Surrogate-model predictions

Task: estimate the ML-estimated HSE06 result for the nearest-neighbour configuration of Mo substituting for Hf and one Al atom in place of a host Hf atom in m-HfO2 (remark: shallow levels aren't counted).
Answer: -1/-2 transition level relative to the CBM (downward) 0.94 eV